Within ML-r2SCAN, ZrB metallic glass (atomic ratio Zr:B = 77:23) (remark: a learned potential made the glass) is found to have a density ρ of 6.27 g cm⁻³.
Within ML-r2SCAN, a-ZrSiB (atomic ratio Zr:Si:B = 36:35:29) (remark: a learned potential made the glass) is found to have a density ρ of 5.19 g cm⁻³.